formula & method & remark & work of separation [J/m²] \\
\hline
cubic SrMg (110)/cubic indium oxide (100) stack & ML-r2SCAN+rVV10 & this method failed a lab check & 3.23 \\
P-421c Pd4S(100) on P63/m Ba4Ta2O9(10-10) & ML-r2SCAN+rVV10 & this method failed a lab check & 1.00 \\
P4/mmm FePt(101) on R-3m MgAl2Se4(0001) & ML-r2SCAN+rVV10 & this method failed a lab check & 0.59 \\
R-3m Bi2Te3(0001) on Pmna PdP2O6(210) & ML-r2SCAN+rVV10 & this method failed a lab check & 0.56 \\
cubic rubidium chloride (100)/tetragonal copper zinc germanium sulfide (110) stack & ML-r2SCAN+rVV10 & this method failed a lab check & 0.26 \\
tetragonal platinum(II) sulfide (101)/monoclinic Lu2WO6 (001) stack & ML-r2SCAN+rVV10 & this method failed a lab check & 1.24 \\
cubic copper tantalum selenide (100)/tetragonal Zr3GeO8 (001) stack & ML-r2SCAN+rVV10 & this method failed a lab check & 0.64 \\
cubic SiC2N4 (111)/cubic indium antimonide (111)A stack & ML-r2SCAN+rVV10 & this method failed a lab check & 0.90 \\
cubic Pd3Sn (110)/mullite-type Bi2Al4O9 (010) stack & ML-r2SCAN+rVV10 & this method failed a lab check & 0.90 \\
tetragonal Nb5Se4 (110)/cubic zirconium nitride (100) stack & ML-r2SCAN+rVV10 & this method failed a lab check & 1.29 \\
hexagonal lithium phosphide (0001)/monoclinic hafnium oxide (11-1) stack & ML-r2SCAN+rVV10 & this method failed a lab check & 0.87 \\
cubic cesium auride (110)/tetragonal Bi2OS2 (001) stack, fit 2 & ML-r2SCAN+rVV10 & this method failed a lab check & 0.44 \\
monoclinic tantalum pentoxide (111)/trigonal silica (01-11) stack & ML-r2SCAN+rVV10 & this method failed a lab check & 2.05 \\
cubic sodium chloride (100)/β-Ta2N (10-10) stack & ML-r2SCAN+rVV10 & this method failed a lab check & 0.93 \\
tetragonal copper gallium sulfide (110)/palmierite-type strontium orthovanadate (01-12) stack & ML-r2SCAN+rVV10 & this method failed a lab check & 1.01 \\
cubic copper(I) bromide (110)/cubic hafnium carbide (100) stack, fit 2 & ML-r2SCAN+rVV10 & this method failed a lab check & 0.91 \\
orthorhombic lanthanum yttrium oxide (100)/cubic ceria (110) stack & ML-r2SCAN+rVV10 & this method failed a lab check & 1.62 \\
monoclinic Co2Al9 (001)/BaV4O6 (001) [P4/mmm] stack & ML-r2SCAN+rVV10 & this method failed a lab check & 2.01 \\
cubic sodium bromide (100)/orthorhombic Si2CN4 (100) stack & ML-r2SCAN+rVV10 & this method failed a lab check & 0.45 \\
skutterudite cobalt triantimonide (110)/silica (110) [I-42d] stack & ML-r2SCAN+rVV10 & this method failed a lab check & 1.30 \\
tetragonal tin (101)/orthorhombic titanium monosilicide (001) stack & ML-r2SCAN+rVV10 & this method failed a lab check & 1.78 \\
trigonal praseodymium oxysulfide (0001)/rhombohedral Ge4As2Te7 (0001) stack & ML-r2SCAN+rVV10 & this method failed a lab check & 0.34 \\
cubic YPt3 (111)/tetragonal zirconia (100) stack & ML-r2SCAN+rVV10 & this method failed a lab check & 1.79 \\
titanium disilicide (001) [Fddd]/orthorhombic As2SO6 (001) stack & ML-r2SCAN+rVV10 & this method failed a lab check & 0.79 \\